Surrogate-model predictions:

ML-r2SCAN predicts that crystalline Hf3TiN4 on amorphous HfSiO4 (remark: a learned potential made the glass) has a work of separation with slabs frozen at the interface geometry of 0.9 J m-2.
ML-r2SCAN gives crystalline HfOsC2 on amorphous HfSiO4 with 2 O/nm² between them (remark: a learned potential made the glass) a work of separation with slabs frozen at the interface geometry of 2.2 J m-2.
ML-r2SCAN gives a largely disordered Cd electrode on SiO2 (remark: a learned potential made the glass) a work of separation with slabs frozen at the interface geometry of 0.1 J m-2.
ML-r2SCAN predicts that a PtSi electrode on Al2O3 (remark: a learned potential made the glass) has a work of separation with slabs frozen at the interface geometry of 1.5 J m-2.
ML-r2SCAN predicts that crystalline VN on amorphous HfSiO4 (remark: a learned potential made the glass) has a work of separation with slabs frozen at the interface geometry of 1.1 J m-2.
ML-r2SCAN gives V3Zr on amorphous SiO2 (remark: a learned potential made the glass) a work of separation with slabs frozen at the interface geometry of 2.7 J m-2.
ML-r2SCAN gives a largely disordered Ca3Ni electrode on Al2O3 (remark: a learned potential made the glass) a work of separation with slabs frozen at the interface geometry of 3.1 J m-2.
ML-r2SCAN predicts that Hf3Ti on amorphous ZrO2 (remark: a learned potential made the glass) has a work of separation with slabs frozen at the interface geometry of 4.6 J m-2.
ML-r2SCAN gives a GaTi electrode on HfO2, with 4.5 interfacial O atoms per nm² (remark: a learned potential made the glass) a work of separation with slabs frozen at the interface geometry of 3.4 J m-2.
ML-r2SCAN predicts that crystalline HfNb on amorphous ZrO2 (remark: a learned potential made the glass) has a work of separation with slabs frozen at the interface geometry of 4.1 J m-2.
ML-r2SCAN predicts that Zr3Nb on amorphous HfO2 with 2 O/nm² between them (remark: a learned potential made the glass) has a work of separation with slabs frozen at the interface geometry of 3.7 J m-2.
ML-r2SCAN gives a largely disordered BeTa electrode on Al2O3, with 4.5 interfacial O atoms per nm² (remark: a learned potential made the glass) a work of separation with slabs frozen at the interface geometry of 2.6 J m-2.
ML-r2SCAN gives BaRh on amorphous HfSiO4 (remark: a learned potential made the glass) a work of separation with slabs frozen at the interface geometry of 1.9 J m-2.
ML-r2SCAN gives crystalline Zr3Mo on amorphous ZrO2 (remark: a learned potential made the glass) a work of separation with slabs frozen at the interface geometry of 4.1 J m-2.
ML-r2SCAN gives crystalline W3ZrN4 on amorphous HfO2 (remark: a learned potential made the glass) a work of separation with slabs frozen at the interface geometry of 1.5 J m-2.
ML-r2SCAN predicts that a CrRu electrode on HfO2 (remark: a learned potential made the glass) has a work of separation with slabs frozen at the interface geometry of 2.6 J m-2.
ML-r2SCAN predicts that crystalline Re3Ti on amorphous ZrO2 with 2 O/nm² between them (remark: a learned potential made the glass) has a work of separation with slabs frozen at the interface geometry of 3.5 J m-2.
ML-r2SCAN predicts that a Hf3Pt electrode on HfSiO4 (remark: a learned potential made the glass) has a work of separation with slabs frozen at the interface geometry of 2.9 J m-2.
ML-r2SCAN gives a PtSc electrode on HfO2 (remark: a learned potential made the glass) a work of separation with slabs frozen at the interface geometry of 3.1 J m-2.
ML-r2SCAN predicts that a W3Tl electrode on HfO2 (remark: a learned potential made the glass) has a work of separation with slabs frozen at the interface geometry of 0.8 J m-2.
ML-r2SCAN gives MoNb on amorphous HfO2 (remark: a learned potential made the glass) a work of separation with slabs frozen at the interface geometry of 2.8 J m-2.
ML-r2SCAN predicts that a crystalline Al3Mo electrode on ZrO2 (remark: a learned potential made the glass) has a work of separation with slabs frozen at the interface geometry of 2.1 J m-2.
ML-r2SCAN predicts that a Sb3Mo electrode on HfO2 (remark: a learned potential made the glass) has a work of separation with slabs frozen at the interface geometry of 0.3 J m-2.
ML-r2SCAN predicts that a W3Ba electrode on SiO2 (remark: a learned potential made the glass) has a work of separation with slabs frozen at the interface geometry of 2.0 J m-2.
ML-r2SCAN gives CaLa on amorphous HfO2 with 4.5 O/nm² between them (remark: a learned potential made the glass) a work of separation with slabs frozen at the interface geometry of 3.4 J m-2.
ML-r2SCAN predicts that a crystalline RhW electrode on ZrO2 (remark: a learned potential made the glass) has a work of separation with slabs frozen at the interface geometry of 2.9 J m-2.
ML-r2SCAN predicts that a Tc3Mo electrode on SiO2 (remark: a learned potential made the glass) has a work of separation with slabs frozen at the interface geometry of 1.5 J m-2.
ML-r2SCAN predicts that a CoSb electrode on HfO2, with 7 interfacial O atoms per nm² (remark: a learned potential made the glass) has a work of separation with slabs frozen at the interface geometry of 1.9 J m-2.
ML-r2SCAN gives TiRh on amorphous Al2O3 (remark: a learned potential made the glass) a work of separation with slabs frozen at the interface geometry of 2.6 J m-2.
ML-r2SCAN predicts that Sc3Rh on amorphous Al2O3 (remark: a learned potential made the glass) has a work of separation with slabs frozen at the interface geometry of 3.7 J m-2.
ML-r2SCAN gives a crystalline Zr3W electrode on Al2O3, with 2 interfacial O atoms per nm² (remark: a learned potential made the glass) a work of separation with slabs frozen at the interface geometry of 3.4 J m-2.
ML-r2SCAN gives a largely disordered Al3Y electrode on HfO2 (remark: a learned potential made the glass) a work of separation with slabs frozen at the interface geometry of 2.5 J m-2.